Values estimated by a neural network for materials that may not exist.

We ran ML-r2SCAN+rVV10 shifted to the HSE06 gap on TlP3F18 [P-3, trigonal] and found that its Abbe number is 74. When In(NO3)3·5H2O [C2/c, monoclinic] is calculated with ML-r2SCAN shifted to the HSE06 gap, the Abbe number is 53.